CaAg2Ga6 (Immm) by ML-DFT-r2SCAN => Drude plasma energy ħΩ_p 4.88 eV
Dy4Al20CoCu3Au4 (Imm2) by ML-DFT-r2SCAN => Drude plasma energy ħΩ_p 3.61 eV
Nd3YMnGa3Te10 (P4/nmm) by ML-r2SCAN+rVV10 => Drude plasma energy ħΩ_p 2.90 eV
Sr3Cu4Si4 (Immm) by ML-DFT-r2SCAN => Drude plasma energy ħΩ_p 4.01 eV
CaMg11Rh (C2/m) by ML-DFT-r2SCAN => Drude plasma energy ħΩ_p 4.52 eV
Ga2CoPdRh2 (P2/m) by ML-DFT-r2SCAN => Drude plasma energy ħΩ_p 3.72 eV
TiNbSn2 (R-3m) by ML-DFT-r2SCAN => Drude plasma energy ħΩ_p 3.78 eV
MgIn8Pb2 (I4/mmm) by ML-DFT-r2SCAN => Drude plasma energy ħΩ_p 6.29 eV
AlZn2Ga5 (Immm) by ML-DFT-r2SCAN => Drude plasma energy ħΩ_p 8.64 eV
NiPt4Au (P4/mmm) by ML-DFT-r2SCAN => Drude plasma energy ħΩ_p 6.61 eV
LaCu4Ag2 (P21/c) by ML-DFT-r2SCAN => Drude plasma energy ħΩ_p 3.69 eV
Hf5Ni (P4/mmm) by ML-DFT-r2SCAN => Drude plasma energy ħΩ_p 3.88 eV
Ca3Ta8Sb3 (C2/m) by ML-DFT-r2SCAN => Drude plasma energy ħΩ_p 2.29 eV
Mg9Be6Al9FeRh2 (P-62m) by ML-DFT-r2SCAN => Drude plasma energy ħΩ_p 3.56 eV
Sr6Pd3Ag (P2_1/m) by ML-DFT-r2SCAN => Drude plasma energy ħΩ_p 2.01 eV
Zr2AlZn2 (P4/mbm) by ML-DFT-r2SCAN => Drude plasma energy ħΩ_p 2.77 eV
Mg3ZrMn8 (R3m) by ML-DFT-r2SCAN => Drude plasma energy ħΩ_p 1.79 eV
ZrRhPdAl (I-4m2) by ML-DFT-r2SCAN => Drude plasma energy ħΩ_p 2.12 eV
Hf2Zr5MnZn5Ga (Amm2) by ML-DFT-r2SCAN => Drude plasma energy ħΩ_p 1.91 eV
Y6GaSe2S3 (C2/m) by ML-DFT-r2SCAN => Drude plasma energy ħΩ_p 3.67 eV
La2Fe12Sb7 (P3m1) by ML-DFT-r2SCAN => Drude plasma energy ħΩ_p 1.73 eV
MgCu8In3 (P3m1) by ML-DFT-r2SCAN => Drude plasma energy ħΩ_p 5.63 eV
Y2IrZn (Fm-3m) by ML-DFT-r2SCAN => Drude plasma energy ħΩ_p 5.03 eV
NdTi2In5ReNi (R-3m) by ML-DFT-r2SCAN => Drude plasma energy ħΩ_p 2.43 eV
Cu6Au2Zn (C2/m) by ML-DFT-r2SCAN => Drude plasma energy ħΩ_p 7.52 eV
Mg3IrRh2 (P321) by ML-DFT-r2SCAN => Drude plasma energy ħΩ_p 5.43 eV
YCr6Si6 (Amm2) by ML-DFT-r2SCAN => Drude plasma energy ħΩ_p 1.41 eV
Y2IrSi2 (C2/m) by ML-DFT-r2SCAN => Drude plasma energy ħΩ_p 2.61 eV
La2NiRu3 (R-3m) by ML-DFT-r2SCAN => Drude plasma energy ħΩ_p 3.67 eV
La4MgCuSe8 (P3) by ML-r2SCAN+rVV10 => Drude plasma energy ħΩ_p 1.17 eV
MnFe4B3 (I4/mcm) by ML-DFT-r2SCAN => Drude plasma energy ħΩ_p 3.61 eV
Hf2W4Tl3C3 (C2/c) by ML-DFT-r2SCAN => Drude plasma energy ħΩ_p 3.23 eV